Note: every value here is a machine-learned estimate of the named method's result; none was calculated or measured. Some random noise has been added.

[ML-hybrid DFT (HSE06)] The complex binding energy (positive = bound) for neutral pair from neutral constituents for interstitial Au next to interstitial Cu in diamond cubic Si (Fd-3m) is 0.5 eV.
The short answer is that the ML-hybrid DFT (HSE06) association energy (positive = bound) for neutral pair from neutral constituents for a C–Fe defect pair (C_Ge–Fe_Ge) in Ge is 0.9 eV.
Within ML-hybrid DFT (HSE06), the incremental interstitial binding energy for the Mo_i defect trapped by a single Se3V defect in elemental silicon (Si) (remark: all defects neutral) comes to 1.6 eV.
For vanadium at an interstitial site attached to a vacant site bordered by four Mg in substitutional positions in diamond-cubic Ge (Fd-3m, cubic), we find the ML-hybrid DFT (HSE06) interstitial trapping energy (energy before capture minus energy after, neutral charge states throughout) to be 2.7 eV.
Entry for elemental silicon-I containing a single silver interstitial attached to a dopant-vacancy complex of composition Sb4V (remark: all defects neutral): ML-hybrid DFT (HSE06) binding energy of the added interstitial = about 1.85 eV.
Using ML-hybrid DFT (HSE06), we find that the association energy for neutral pair from neutral constituents (> 0 is attractive) for Fe on Ge's site next to interstitial Li in zinc-blende SiGe (F-43m, an ordered alloy) is 1.7 eV.
We consider Hf at the Si position paired with a W interstitial in zinc-blende Si₀.₅Ge₀.₅ (an ordered alloy), for which the ML-hybrid DFT (HSE06) pair binding energy for neutral pair from neutral constituents (positive means attraction) is about 0.9 eV.
Checked the ML-hybrid DFT (HSE06) interstitial trapping energy for a vacant site bordered by four Zn in substitutional positions in diamond-cubic germanium with an extra gold atom between lattice sites attached (remark: all defects neutral) and got 4.1 eV.
In the case of a single tantalum interstitial held at a monovacancy with four Mg substituted in its first shell in Ge (remark: all defects neutral), the incremental interstitial binding energy from ML-hybrid DFT (HSE06) is 2.57 eV.
ML-hybrid DFT (HSE06) predicts the binding energy (positive if they attract) (between neutral defects) for Re on Ge's site next to interstitial B in diamond-cubic Ge (Fd-3m) to be 2.39 eV.
